Surrogate-model predictions

Calculations on a fluorine atom occupying an oxygen site next to rhenium replacing an aluminum atom in alpha-Al2O3 (R-3c) with estimated HSE06 yield a complex binding energy, F_O(+1) + Re_Al(+4) → F_O–Re_Al(+5) of -1.83 eV. Calculations on the nearest-neighbour configuration of one Mg atom in place of a host Si atom and F occupying one C site in 4H-SiC with surrogate HSE06 (remark: shallow levels aren't counted) yield a E(0/-1) − E_VBM of 1.88 eV.